ML estimates (not simulated directly).

[ML-r²SCAN+rVV10] P63/mmc Tb(0001) on Fm-3m Co2FeGa(100), fit 2 (remark: this method failed a lab check): separation work = 3.93 J m⁻²